Surrogate-model predictions

Compound & Method & Remark & Work of separation [J/m²] \\
\hline
LuRh2 (100) [Fd-3m]/BN (100) [F-43m] & surrogate r2SCAN+rVV10 & this method failed a lab check: work of separation & 3.6 \\
Pm-3m VIr3(100) on Fm-3m NbN(100) & surrogate r2SCAN+rVV10 & - & 3.9 \\
Ag (001) bonded to TiSi-terminated Ti5Si3 (0001) & surrogate r2SCAN+rVV10 & this method has passed no lab check, and failed one on pairs that react & 2.2 \\
Ce(001) on ZrO2(−111) (baddeleyite structure) & surrogate r2SCAN+rVV10 & this method failed a lab check: a work of adhesion's change between two substrates & 1.7 \\
Pm-3m TmAu(100) on Pm-3n Nb3Pt(100) & surrogate r2SCAN+rVV10 & - & 3.7 \\
Ti2InN (0001) [P63/mmc]/Nb (110) [Im-3m] & surrogate r2SCAN+rVV10 & - & 4.7 \\
R-3m NaScO2(10-14) on Fm-3m KCl(100) & surrogate r2SCAN+rVV10 & - & 0.4 \\
NbGa3 (101) [I4/mmm]/La (0001) [P63/mmc] & surrogate r2SCAN+rVV10 & - & 2.9 \\
Hf3Te2 (001) [I4/mmm]/MgTi2O5 (110) [Cmcm] & surrogate r2SCAN+rVV10 & this method failed a lab check: work of separation & 0.4 \\
PrPt2 (100) [Fd-3m]/NbP (103) [I41md] & surrogate r2SCAN+rVV10 & - & 2.8 \\
Fd-3m YPt2(110) on Pnnm NiSb2(010) & surrogate r2SCAN+rVV10 & - & 2.2 \\
BaAgSb (10-12) [P63/mmc]/TlF3 (010) [Pnma] & surrogate r2SCAN+rVV10 & - & 2.7 \\
RuSe2 (100) [Pa-3]/Tl2O (0001) [R-3m] & surrogate r2SCAN+rVV10 & - & 0.5 \\
Ag (110) [Fm-3m]/RbLuS2 (0001) [R-3m] & surrogate r2SCAN+rVV10 & this method failed a lab check: work of separation & 0.3 \\
Al(111) on Al-ended Ti3AlC2(0001) (312 MAX structure) & surrogate r2SCAN+rVV10 & this method has passed no lab check, and failed one on pairs that react & 2.2 \\
Ba2PCl (0001) [R-3m]/GaP (111)B [F-43m] & surrogate r2SCAN+rVV10 & - & 0.4 \\
Pm-3m CoAl(110) on Pmn21 Cu2ZnSiS4(010) & surrogate r2SCAN+rVV10 & this method failed a lab check: work of separation & 1.2 \\
HoTl (111) [Pm-3m]/LaRh2 (111) [Fd-3m] & surrogate r2SCAN+rVV10 & - & 3.1 \\
CdGeAs2 (101) [I-42d]/InP (110) [F-43m] & surrogate r2SCAN+rVV10 & - & 0.8 \\
P4/mmm FeNi(100) on I-42d CdSnP2(101) & surrogate r2SCAN+rVV10 & this method failed a lab check: work of separation & 2.4 \\
W (100) [Pm-3n]/TbHg (100) [Pm-3m] & surrogate r2SCAN+rVV10 & - & 4.1 \\
P4/mmm FePt(101) on C2/c CaAl4O7(100) & surrogate r2SCAN+rVV10 & this method failed a lab check: work of separation & 0.8 \\
P6/mmm YB2(10-11) on Fm-3m ScN(100) & surrogate r2SCAN+rVV10 & this method failed a lab check: work of separation & 1.5 \\
PbS (100) [Fm-3m]/BiSe2 (100) [C2/m] & surrogate r2SCAN+rVV10 & - & 0.6 \\
Li(110) on NaTaO3(010) (orthorhombic perovskite structure) & surrogate r2SCAN+rVV10 & this method failed a lab check: a work of adhesion's change between two substrates & 1 \\
Ca(111) on Ca-ended CaZrO3(010) (orthorhombic perovskite structure) & surrogate r2SCAN+rVV10 & this method failed a lab check: a work of adhesion's change between two substrates & 1 \\
Os (0001) bonded to ZrC (110) & surrogate r2SCAN+rVV10 & this method has passed no lab check, and failed one on pairs that react & 4.8 \\
Ag2F (10-10) [P-3m1]/NiAs (10-11) [P63/mmc] & surrogate r2SCAN+rVV10 & - & 1.7 \\
Ir (100) [Fm-3m]/Cr3Si (110) [Pm-3n] & surrogate r2SCAN+rVV10 & - & 6.3 \\
CoGa3 (100) [P42/mnm]/NbIr3 (100) [Pm-3m] & surrogate r2SCAN+rVV10 & - & 4.7 \\
SnTe (100) [Fm-3m]/ZnF2 (110) [P42/mnm] & surrogate r2SCAN+rVV10 & - & 0.4 \\
Cd (0001) bonded to Mo2N (101) & surrogate r2SCAN+rVV10 & this method has passed no lab check, and failed one on pairs that react & 1.8 \\